Rough figures, taken from calculations and perturbed at random

{"formula": "ferroelectric orthorhombic hafnium oxide", "case": "V_O–Sc_Hf", "xc": "approximate HSE", "(+1/0) level relative to the valence band maximum [eV]": 4.34}